Machine-learning estimates, not calculations

ML-estimated r2SCAN+rVV10 predicts that fluorite-type DyH₂(111)/cubic La(100) has a work of separation of 1.42 J/m².
ML-estimated r2SCAN+rVV10 predicts that fcc Au(110)/monoclinic ZrTe₃(001) has a work of separation of 1.28 J/m².
ML-estimated r2SCAN+rVV10 gives hexagonal WSe₂(0001)/HfO₂(010) [Pbca] a work of separation of 0.34 J/m².
ML-estimated r2SCAN+rVV10 gives bcc Na(111)/hexagonal Nd₂O₃(0001) (remark: this method failed a lab check: work of separation) a work of separation of 0.5 J/m².
ML-estimated r2SCAN+rVV10 predicts that Be(0001) on BaF₂(111) (remark: this method failed a lab check: a work of adhesion's change between two substrates) has a work of separation of 0.56 J/m².
ML-estimated r2SCAN+rVV10 gives hexagonal AlB₂(0001)/cubic Rb₂Te(111) (remark: this method failed a lab check: work of separation) a work of separation of 0.37 J/m².
ML-estimated r2SCAN+rVV10 gives α-W(110)/hexagonal ZrB₂(101̄1) a work of separation of 4.8 J/m².
ML-estimated r2SCAN+rVV10 gives oP₁₀-CrB₄(101)/cubic Co₂MnGa(110) a work of separation of 4.03 J/m².